Machine-learning estimates, not calculations

cubic Rh(111) deposited on cubic YIr2(111) | estimated r²SCAN+rVV10 | work of separation: 4.35 J/m²
orthorhombic Pt2Ge3(100) deposited on hexagonal NbSe2(0001) | estimated r²SCAN+rVV10 | work of separation: 1.69 J/m²
tetragonal SrAu2O4(100) deposited on SiC(111)B (F-43m) | estimated r²SCAN+rVV10 | work of separation: 4.74 J/m²
Fm-3m Ir2P(111) on Amm2 BaTiO3(100) | estimated r²SCAN+rVV10 (remark: this method failed a lab check: work of separation) | work of separation: 1.44 J/m²
cubic PtSn2(110) deposited on orthorhombic LaGaO3(100) | estimated r²SCAN+rVV10 (remark: this method failed a lab check: work of separation) | work of separation: 0.69 J/m²
orthorhombic AlInN2(100) [wurtzite (11-20)] deposited on hexagonal InGaO3(0001) | estimated r²SCAN+rVV10 | work of separation: 3.02 J/m²
Cmcm VB(010) on P6/mmm LaZn5(11-21) | estimated r²SCAN+rVV10 | work of separation: 3.48 J/m²
Pm-3m HoRh(111) on Fm-3m NaBr(100) | estimated r²SCAN+rVV10 (remark: this method failed a lab check: work of separation) | work of separation: 0.66 J/m²
hexagonal Pt2Ge(11-21) deposited on cubic YNiSb(110) | estimated r²SCAN+rVV10 (remark: this method failed a lab check: work of separation) | work of separation: 2.51 J/m²
cubic FeRh(110) deposited on cubic ScPt(110) | estimated r²SCAN+rVV10 | work of separation: 2.97 J/m²
orthorhombic TaNi3(001) deposited on hexagonal Cr2AlC(0001) | estimated r²SCAN+rVV10 | work of separation: 5.31 J/m²
cubic TiC(100) deposited on cubic ScS(100) | estimated r²SCAN+rVV10 | work of separation: 1.31 J/m²
cubic TiW(111) [bcc (111)] deposited on cubic AgI(111)A | estimated r²SCAN+rVV10 (remark: this method failed a lab check: work of separation) | work of separation: 1.94 J/m²
Fm-3m Cu(111) on Pnnm PtGe2(010) | estimated r²SCAN+rVV10 | work of separation: 2.43 J/m²
Pm-3m TmMg(100) on I4/mcm Ta2Si(112) | estimated r²SCAN+rVV10 | work of separation: 3.25 J/m²
orthorhombic Pt3Ge2(100) deposited on orthorhombic Ga(100) | estimated r²SCAN+rVV10 | work of separation: 2.74 J/m²
Fm-3m Co(111) on P63/mmc Pt2Si3(0001) | estimated r²SCAN+rVV10 | work of separation: 3.58 J/m²
hexagonal Ti2GaN(10-10) deposited on tetragonal GeO2(100) | estimated r²SCAN+rVV10 (remark: this method failed a lab check: work of separation) | work of separation: 2.12 J/m²
MgAl2O4(001) (spinel structure)–Fe(110) interface | estimated r²SCAN+rVV10 (remark: this method failed a lab check: a work of adhesion's change between two substrates) | work of separation: 1.08 J/m²
C2/m Pt3Si(11-1) on Pnma YScO3(110) | estimated r²SCAN+rVV10 (remark: this method failed a lab check: work of separation) | work of separation: 1.96 J/m²
TiSi2(001) (C54 structure)–Ir(001) interface | estimated r²SCAN+rVV10 (remark: this method has passed no lab check, and failed one on pairs that react) | work of separation: 5.56 J/m²
cubic HoHg(110) deposited on orthorhombic Fe3Al2Si4(001) | estimated r²SCAN+rVV10 | work of separation: 2.74 J/m²
Pm-3m SmRh(110) on Pnma Ca3SiO(100) | estimated r²SCAN+rVV10 (remark: this method failed a lab check: work of separation) | work of separation: 1.31 J/m²
rhombohedral RbSmO2(0001) deposited on hexagonal GaN(10-10) | estimated r²SCAN+rVV10 | work of separation: 0.49 J/m²